Surrogate-model predictions

| crystal | theory | remark | work of separation W_sep [J/m^2] |
|---|---|---|---|
| ScB2(11-20) (P6/mmm) with a Hf(0001) (P6_3/mmc) overlayer | ML-predicted r2SCAN+rVV10 | - | 4.41 |
| ZrO2(001) (baddeleyite structure)–Na(110) interface | ML-predicted r2SCAN+rVV10 | this method failed a lab check: a work of adhesion's change between two substrates | 0.78 |
| I41md NbP(101) on P63/mmc Tl(10-10) | ML-predicted r2SCAN+rVV10 | - | 1.48 |
| CuZn(110) on Al2O3(11−20) (corundum structure) | ML-predicted r2SCAN+rVV10 | this method failed a lab check: a work of adhesion's change between two substrates | 0.99 |
| P63/mmc Re(0001) on P-3m1 Ni2In3(0001) | ML-predicted r2SCAN+rVV10 | - | 2.94 |
| Sr(10-10) (P6_3/mmc) with a PtGe(011) (Pnma) overlayer | ML-predicted r2SCAN+rVV10 | - | 2.17 |
| Im-3m Cs(110) on R-3c Cr2O3(0001) | ML-predicted r2SCAN+rVV10 | this method failed a lab check: work of separation | 1.61 |
| LiF(100) (Fm-3m) with a CuInTe2(103) (I-42d) overlayer | ML-predicted r2SCAN+rVV10 | - | 0.13 |